| crystal | space group | case | method | remark | defect formation energy with EF halfway between the VBM and CBM [eV] |
|---|---|---|---|---|---|
| NaH14C15N3O7 | P-1 | H(C), growth conditions giving the lowest defect formation energy | ML-r2SCAN with HSE06 band edges | further charges may be stable | 1.02 |
| Bi2O3 | Pccn | Sn on Bi's site, in the growth that favours it most | ML-r2SCAN with HSE06 band edges | further charges may be stable | 1.48 |
| NO2F | Fdd2 | V(F), growth conditions giving the lowest defect formation energy | ML-r2SCAN with HSE06 band edges | further charges may be stable | 1.40 |
| GaCsTeS | C2/c | Al(i), growth conditions giving the lowest defect formation energy | ML-r2SCAN+rVV10 with HSE06 band edges | further charges may be stable | 2.85 |